Estimates from a network trained on simulations for materials that may not exist (not first-principles results):

CsRbTiTe3 (C2/m, no. 12), (001) facet, from the bulk band edges by ML-HSE → E_vac − E_VBM 4.3 eV
Ca2Sn(PO4)2·2H2O (P-1, no. 2) by ML-r²SCAN+rVV10 → estimated bandgap energy 4.2 eV
Ta3Hf2 (I4/mmm, no. 139) by ML-r²SCAN → bulk modulus 150 GPa
SrMgCo10As12 (P21/m, no. 11) by ML-r²SCAN → modulus of rigidity (G) 69 GPa
lithium aluminate (I-42d, no. 122) by ML-r²SCAN → high-frequency dielectric constant ε∞ (r2SCAN) 2.6
MgCd3Te4 (P-43m), Co on Mg's site by ML-HSE (remark: further charges may be stable) → ε(0/1-) − Ev 1.7 eV
GaBr2F2 (C2/m, no. 12) by ML-r²SCAN+rVV10 → hole effective mass mp* 2.0 m_0
Al3Sc(111)/W-terminated CuAl2-type W2B(001) interface by ML-r²SCAN+rVV10 (remark: this method failed a lab check) → reversible work per unit area to separate the interface into two free surfaces 4.1 J m⁻²
Ca3Mo2O7 (Cmc21, no. 36) by ML-GW (G₀W₀@r²SCAN) → estimated bandgap energy 1.2 eV
beta-indium sulfide, P_S by ML-r²SCAN with HSE06 band edges (remark: further charges may be stable) → ε(1+/0) − Ev 0.5 eV
amorphous Bi57Si24Ti19 oxide by ML-r²SCAN (remark: a learned potential made the glass) → static relative permittivity εr 21
Mo4Fe2Si5 (Ibam, no. 72), (100) facet by ML-r²SCAN → work function φ 4.5 eV
scandium tantalate (I41/a, no. 88) by ML-r²SCAN → hole effective mass mp* 2.4 m_0
BaSr4Sn2Au17 (P4mm, no. 99) by ML-HSE → estimated bandgap energy 0.0 eV
Ge9O3N10 (P21/m, no. 11) by ML-HSE → estimated bandgap energy 3.6 eV
MAX-phase Ti2GaN(0001) deposited on orthorhombic Ag2BaSnSe4(010) by ML-r²SCAN+rVV10 with HSE06 band edges (remark: this method failed a lab check) → barrier height ΦBn 0.7 eV
melt-quenched amorphous Nb33S55Se12 by ML-r²SCAN+rVV10 (remark: a learned potential made the glass) → Young's modulus E 48 GPa
W(110)/matlockite-type BiOCl(001) interface by ML-r²SCAN+rVV10 (remark: this method failed a lab check) → reversible work per unit area to separate the interface into two free surfaces 0.7 J m⁻²
AgIn3Te5 (R3, no. 146), La_Ag by ML-HSE (remark: further charges may be stable) → ε(1+/0) − Ev 1.2 eV
YNb3O6 (R-3, no. 148), neutral V_O, μ_O at the O-rich limit by ML-r²SCAN → defect formation energy 6.0 eV
Zn2Mo3O8 (C2/m, no. 12) by ML-HSE06, on the structure from r²SCAN+U → optical permittivity ε_opt 5.5
amorphous Ge64Sc29Al7 oxynitride with 20% N by ML-r²SCAN (remark: a learned potential made the glass) → estimated Eg (with band tails) 3.0 eV
BaZr0.25Ti0.75O3/BaHf0.25Ti0.75O3 heterostructure on BaTiO3(001) by an ML model of a dielectric-dependent hybrid + SOC (remark: this method failed a lab check) → Ev(BaZr0.25Ti0.75O3) - Ev(BaHf0.25Ti0.75O3) 0.0 eV
doubly ordered perovskite NaYNiWO6 by ML-r²SCAN+U and HSE06 → static k value 16
Sr8Rh5 (Pm-3m, no. 221) by ML-r²SCAN → bulk modulus 37 GPa
LaNd3N4 (P2/c, no. 13), (100) facet by ML-r²SCAN (remark: 4f levels left out) → E_vac − E_VBM 3.0 eV
Ta3C2 (P63/mmc, no. 194) by ML-r²SCAN → estimated bandgap energy 0.0 eV
Na3Mg18Al2Ga3Te5S24 (P-1) by ML-HSE → estimated bandgap energy 1.9 eV
a-B2Si2O7 on a GaN substrate by ML-r²SCAN with hybrid band edges (remark: a learned potential made the glass; this method failed a lab check) → CBO (B2Si2O7 minus GaN) 4.5 eV
2L-Li3TeO3(OH) by ML-r²SCAN+rVV10 (remark: this method failed a lab check) → energy per unit area required to separate the layers 0.29 J m⁻²
Ta10La5As2Te (Pm, no. 6) by ML-r²SCAN+rVV10 → modulus of rigidity (G) 39 GPa
hexagonal TaB2(0001) deposited on orthorhombic PtO2(110) by ML-r²SCAN+rVV10 with HSE06 band edges (remark: this method failed a lab check) → barrier height ΦBn 1.0 eV